compound	symmetry	case	method	remark	E_CBM - E(1−/0) [eV]
Cs3MgTaTi2O10	P-1	O self-interstitial	ML-HSE06	further charges may be stable	2.56
Pt(NO3)2	P21/c	O vacancy	ML-r2SCAN+rVV10 with HSE06 band edges	further charges may be stable	0.72